Zr3N (P63/mmc), (10-10) surface / ML-DFT-r2SCAN / workfunction: 3.7 eV
Ge1 In1 Si1 (P2/m), (101)-oriented surface / ML-DFT-r2SCAN / workfunction: 4.4 eV
Ni2CuAl (P-3m1), (10-12) surface / ML-DFT-r2SCAN / workfunction: 4.8 eV
La2Hg3 (Cmcm), (041) surface / ML-DFT-PBEsol / workfunction: 3.2 eV